Estimates for ideal, clean interfaces

ML-predicted r2SCAN+rVV10 gives a film of rhombohedral sodium yttrium sulfide (10-14) on tetragonal InGaAs2(100) [zincblende (110)] an ideal work of separation (W_sep) of 0.6 J m-2.

ML-predicted r2SCAN+rVV10 predicts that a film of cubic YZn(100) on trigonal silica(01-11) (remark: this method failed a lab check: work of separation) has an ideal work of separation (W_sep) of 2.6 J m-2.